Estimates for ideal, clean interfaces

P4/mmm MnPt(001) on Pm-3m NdCd(110) by estimated r2SCAN+rVV10 => work of separation (WoS) 2.6 J/m2
A15 Nb3Te(110)/cubic CdSe(110) stack by estimated r2SCAN+rVV10 (remark: this method failed a lab check: work of separation) => work of separation (WoS) 2.3 J/m2
F-43m NiMnSb(110) on Pa-3 MgTe2(110) by estimated r2SCAN+rVV10 (remark: this method failed a lab check: work of separation) => work of separation (WoS) 1.6 J/m2
P63/mmc Ti2GaC(0001) on F-43m GaN(111)A by estimated r2SCAN+rVV10 (remark: this method failed a lab check: work of separation) => work of separation (WoS) 5 J/m2
tetragonal ZrAl3(101)/cubic ZrC(100) stack by estimated r2SCAN+rVV10 => work of separation (WoS) 2.5 J/m2
D0a Cu3Al(001)/tetragonal Ni3P(110) stack by estimated r2SCAN+rVV10 => work of separation (WoS) 2.8 J/m2
face-centered cubic Au(100)/orthorhombic NiSi(111) stack by estimated r2SCAN+rVV10 => work of separation (WoS) 2.8 J/m2
orthorhombic Nb2B3(010)/hexagonal Hf(0001) stack by estimated r2SCAN+rVV10 => work of separation (WoS) 4.3 J/m2
cubic ScAs(100)/trigonal Sb2Te(0001) stack by estimated r2SCAN+rVV10 => work of separation (WoS) 0.5 J/m2
Ta(110) on TiSi2(001) (C54 structure) by estimated r2SCAN+rVV10 (remark: this method has passed no lab check, and failed one on pairs that react) => interfacial cleavage energy 4.7 J/m2
P42/n Zr3Si(110) on Fd-3m YIr2(110) by estimated r2SCAN+rVV10 => work of separation (WoS) 4.9 J/m2
FeB-type TiB(101)/hexagonal WB2(0001) stack by estimated r2SCAN+rVV10 => work of separation (WoS) 5.6 J/m2
C2/c LaNbO4(010) on F-43m GaN(110) by estimated r2SCAN+rVV10 => work of separation (WoS) 1.3 J/m2
L12 NbRh3(110)/tetragonal CuGaS2(110) stack by estimated r2SCAN+rVV10 (remark: this method failed a lab check: work of separation) => work of separation (WoS) 3 J/m2
Mg(0001) deposited on fluorite-type BaF2(111) by estimated r2SCAN+rVV10 (remark: this method failed a lab check: a work of adhesion's change between two substrates) => interfacial cleavage energy 0.4 J/m2
body-centered cubic Nb(110)/rhombohedral CuInO2(11-20) stack by estimated r2SCAN+rVV10 (remark: this method failed a lab check: work of separation) => work of separation (WoS) 3 J/m2